Estimated by a model fitted to DFT

Ti8Se3(20-1) (C2/m) on Cu(111) (Fm-3m) was studied in ML-predicted r2SCAN+rVV10, where its work of separation equals 3.6 J/m².